Values estimated by a neural network for known or invented materials (not first-principles results).

When GaAs0.6875Sb0.3125/In0.8125Al0.1875As on GaAs(110) is calculated with ML-HSE06 + spin-orbit coupling (remark: this method failed a lab check), the conduction band offset E_c(second layer) − E_c(first layer) is -0.38 eV.

We ran ML-HSE06 + spin-orbit coupling on the In0.25Al0.4375Ga0.3125N/Al0.0625Ga0.9375N interface, strained to GaN (0001) (remark: this method failed a lab check) and found that its conduction band offset E_c(second layer) − E_c(first layer) is 0.29 eV.

We ran ML-HSE06 + spin-orbit coupling on In0.375Al0.625P/In0.4375Ga0.5625As0.8125P0.1875 on GaAs(001) (remark: this method failed a lab check) and found that its conduction band offset E_c(second layer) − E_c(first layer) is -0.28 eV.

We ran ML-HSE06 + spin-orbit coupling on the InP/AlAs0.3125Sb0.6875 interface, strained to InP (001) (remark: this method failed a lab check) and found that its conduction band offset E_c(second layer) − E_c(first layer) is 0.61 eV.